Machine-learning estimates, not calculations

According to surrogate r2SCAN+rVV10, CaHI(001) (P4/nmm) with a Pb(100) (Fm3̄m) overlayer (remark: this method failed a lab check: work of separation) has a work of separation of 0.25 J/m².
According to surrogate r2SCAN+rVV10, ZrGe(001) (Pnma) with a Co₂FeGa(111) (Fm3̄m) overlayer has a work of separation of 3.85 J/m².
According to surrogate r2SCAN+rVV10, P4/mmm NbIr(110) on P42/n Zr3Ge(100) has a work of separation of 4.49 J/m².
According to surrogate r2SCAN+rVV10, Fm-3m ScB12(111) on Cmce Ba2PdF6(100) (remark: this method failed a lab check: work of separation) has a work of separation of 1.5 J/m².
According to surrogate r2SCAN+rVV10, Cu₃Au(111) on a MoSi₂(110) (molybdenum disilicide type) substrate (remark: this method has passed no lab check, and failed one on pairs that react) has a work of separation of 3.12 J/m².
At the surrogate r2SCAN+rVV10 level, TiO(201) (C2/m) with an YP(100) (Fm3̄m) overlayer shows a work of separation of 1.59 J/m².
At the surrogate r2SCAN+rVV10 level, V₃Sb(110) (Pm3̄n) with a Mo₃Si(110) (Pm3̄n) overlayer shows a work of separation of 6.83 J/m².
At the surrogate r2SCAN+rVV10 level, SiO₂(100) (I4̄2d) with an YZn(100) (Pm3̄m) overlayer (remark: this method failed a lab check: work of separation) shows a work of separation of 2.89 J/m².
At the surrogate r2SCAN+rVV10 level, LaMg₂(111) (Fd3̄m) with a VIr₃(111) (Pm3̄m) overlayer shows a work of separation of 3.46 J/m².
According to surrogate r2SCAN+rVV10, Fm-3m Ir(100) on P4/nmm BaHBr(001) (remark: this method failed a lab check: work of separation) has a work of separation of 0.92 J/m².
At the surrogate r2SCAN+rVV10 level, TiSe(101̄0) (P6₃/mmc) with an YPt₂(100) (Fd3̄m) overlayer shows a work of separation of 1.93 J/m².
At the surrogate r2SCAN+rVV10 level, Sc₅Ge₃(101̄0) (P6₃/mcm) with a Ti₂InN(0001) (P6₃/mmc) overlayer shows a work of separation of 3.77 J/m².
According to surrogate r2SCAN+rVV10, HfC(100) (Fm3̄m) with a FePt(101) (P4/mmm) overlayer has a work of separation of 2.39 J/m².
At the surrogate r2SCAN+rVV10 level, CaF₂(110) (Fm3̄m) with a Mg₂SiO₄(101) (Pnma) overlayer shows a work of separation of 1.56 J/m².
At the surrogate r2SCAN+rVV10 level, YGe(001) (Cmcm) with a TiAl₃(112) (I4/mmm) overlayer shows a work of separation of 1.94 J/m².
According to surrogate r2SCAN+rVV10, Ba₂ZrS₄(001) (I4/mmm) with a ScGe(010) (Cmcm) overlayer (remark: this method failed a lab check: work of separation) has a work of separation of 0.93 J/m².
At the surrogate r2SCAN+rVV10 level, B₆As(011̄2) (R3̄m) with a LiPd(101̄0) (P6̄m2) overlayer (remark: this method failed a lab check: work of separation) shows a work of separation of 2.87 J/m².
According to surrogate r2SCAN+rVV10, Pb(001) on a Ta-ended Ta₂N(0001) (ε-Fe2N type) substrate (remark: this method has passed no lab check, and failed one on pairs that react) has a work of separation of 2.56 J/m².
According to surrogate r2SCAN+rVV10, Pm-3m LaPd3(100) on Fm-3m La(100) has a work of separation of 3.45 J/m².
At the surrogate r2SCAN+rVV10 level, Ba₃SnO(110) (Pm3̄m) with a CaAg(001) (Cmcm) overlayer shows a work of separation of 0.83 J/m².
At the surrogate r2SCAN+rVV10 level, Pm-3m Ti3InN(100) on Pnma SrHfO3(010) (remark: this method failed a lab check: work of separation) shows a work of separation of 3.01 J/m².
According to surrogate r2SCAN+rVV10, MgTe(101̄0) (P6₃mc) with a NiTe₂(0001) (P3̄m1) overlayer (remark: this method failed a lab check: work of separation) has a work of separation of 0.32 J/m².
According to surrogate r2SCAN+rVV10, GeO₂(101̄0) (P3₁21) with a Pt(111) (Fm3̄m) overlayer (remark: this method failed a lab check: work of separation) has a work of separation of 2.63 J/m².
At the surrogate r2SCAN+rVV10 level, Cd(101̄1) (P6₃/mmc) with a Cu₆Sn₅(100) (C2/c) overlayer shows a work of separation of 1.53 J/m².
According to surrogate r2SCAN+rVV10, CaCd₂P₂(0001) (P3̄m1) with a LuRh₂(100) (Fd3̄m) overlayer (remark: this method failed a lab check: work of separation) has a work of separation of 2.49 J/m².
At the surrogate r2SCAN+rVV10 level, Pm-3n V3Ge(111) on Imma Ca3GeO(011) (remark: this method failed a lab check: work of separation) shows a work of separation of 2.66 J/m².
At the surrogate r2SCAN+rVV10 level, RuIn₃(001) (P4₂/mnm) with a BaPd(010) (Cmcm) overlayer (remark: this method failed a lab check: work of separation) shows a work of separation of 1.37 J/m².
At the surrogate r2SCAN+rVV10 level, Nb₃B₄(101) (Immm) with a WC(112̄0) (P6̄m2) overlayer shows a work of separation of 4.69 J/m².
At the surrogate r2SCAN+rVV10 level, ZnAl₂Se₄(100) (I4̄) with a Cu₂ZnSnSe₄(001) (I4̄) overlayer shows a work of separation of 0.57 J/m².
At the surrogate r2SCAN+rVV10 level, P42/n Nb3Si(110) on P-31m Ta2N(10-10) shows a work of separation of 4.75 J/m².
At the surrogate r2SCAN+rVV10 level, IrSi(101) (Pnma) with a TiO(201̄) (C2/m) overlayer shows a work of separation of 2.72 J/m².
At the surrogate r2SCAN+rVV10 level, LiNbO₃(112̄0) (R3c) with a TiC(100) (Fm3̄m) overlayer (remark: this method failed a lab check: work of separation) shows a work of separation of 1.56 J/m².